Estimated by a model fitted to DFT

{"formula": "monoclinic Nb6C5(110) deposited on cubic LaRh2(100)", "xc": "ML-r²SCAN+rVV10", "separation work [J/m^2]": 3.63}
{"formula": "tetragonal CoSn2(110) deposited on orthorhombic Cu3Al(100)", "xc": "ML-r²SCAN+rVV10", "separation work [J/m^2]": 2.08}
{"formula": "cubic ZrMo2(111) deposited on cubic Si(100)", "xc": "ML-r²SCAN+rVV10", "remark": "this method failed a lab check: work of separation", "separation work [J/m^2]": 4.37}
{"formula": "cubic NbRh3(110) deposited on cubic KI(100)", "xc": "ML-r²SCAN+rVV10", "remark": "this method failed a lab check: work of separation", "separation work [J/m^2]": 0.85}